Approximate values: calculated results with some random noise added.

If approximate r2SCAN+rVV10 with HSE06 band edges is used for PtTe2 on Mo0.25W0.75Te2, the resulting conduction-band offset (PtTe₂ minus Mo₀.₂₅W₀.₇₅Te₂) is about -0.09 eV.
The transfer energy from bulk Si to bulk Ge for the Ge/Si(110) heterojunction with F incorporated interstitially at the interface (at a coverage of 1.59 × 10¹⁴ atoms cm⁻²), according to approximate HSE06, is 0.07 eV.
In the approximate HSE06 description of F on O's site next to interstitial H in rhombohedral LaAlO3 (R-3c), the complex binding energy for neutral defects (positive = bound) is 2.88 eV.
Result for a complex of a Nb-for-Hf substitution and an In-for-Hf substitution in monoclinic HfO₂ (P2₁/c, no. 14), approximate HSE06 level, complex binding energy for neutral defects (positive = bound): about 3.89 eV.
The p-type barrier height for the Yb/ZnSe(110) metal-semiconductor junction (remark: this method failed a lab check: a barrier's change between two contacts on one III–V crystal; this method failed a lab check: a barrier's change between two nitrides or other such compounds on Si or Ge), according to approximate r2SCAN with HSE06 band edges, is 1.6 eV.
Turning to a vertical HfSe₃/PtTe₂ heterostructure of monolayers (remark: unreliable, as it has next to no gap; this method failed a lab check: barrier for holes), the approximate r2SCAN+rVV10 with HSE06 band edges valence-band offset (PtTe₂ minus HfSe₃) amounts to 0.8 eV.
The activation energy of the diffusion coefficient obtained with approximate r2SCAN for Mo migration by the vacancy mechanism in Ni (Fm-3m, fcc, on Ni's site, paired with a vacancy of Ni) is 2.8 eV.
If approximate HSE06 is used for a complex of a Zr-for-Hf substitution and a Nb-for-Hf substitution in m-HfO₂, the resulting complex binding energy for neutral defects (positive = bound) is 0.14 eV.
Entry for S substituting for Si in plane 5 (site 1, 4 Si neighbors) at the a-Ti₀.₅₀Si₀.₅₀/Si interface, sample 17: approximate r2SCAN (VASP, relaxed) electron Schottky barrier shift ΔφBn = about -0.81 eV.
Method: approximate r2SCAN (VASP, relaxed); property: electron Schottky barrier shift ΔφBn; structure: the S-for-Ge substitution in layer 2 of a-Ti₀.₅₀Ge₀.₅₀/Ge interface sample 2 (site 3, NN: 1 Ti + 4 Ge); value: -0.2 eV.
Estimated energy of segregation to the interface from within Al₀.₅Ga₀.₅As for Sn in place of Al or Ga at the interface of Al0.5Ga0.5As on GaAs(001) (1.56×10¹⁴ per cm²) (approximate HSE06): about 0.10 eV.
Estimated complex binding energy for neutral defects (positive = bound) for a complex of a Si-for-Hf substitution and a S-for-O substitution in m-HfO₂ (remark: a level of S_O–Si_Hf may be missing) (approximate HSE06): 1.97 eV.
Note that the approximate HSE06 charge-state transition level (0/−) referenced to the VBM for a complex of Se on a lattice site and Ga on a lattice site in Si-I (remark: at or just beyond a band edge in HSE06) is about 1.12 eV.
We report the approximate HSE06 charge-state transition level (3+/2+) under the CBM for a complex of the Cu interstitial and a Sn-for-Hf substitution in monoclinic HfO₂ (P2₁/c, no. 14) as about 4.9 eV.
When B substituting for Si in plane 3 (site 1, 4 Si neighbors) at the a-Ti₀.₅₀Si₀.₅₀/Si interface, sample 23 is treated with approximate HSE06 with spin–orbit coupling (Ansatz), the electron Schottky barrier shift ΔφBn is 0.28 eV.
The short answer is that the approximate HSE06 complex binding energy for neutral defects (positive = bound) for a complex of a C interstitial and Ge on a lattice site in C (Fd-3m, no. 227) is 1.25 eV.
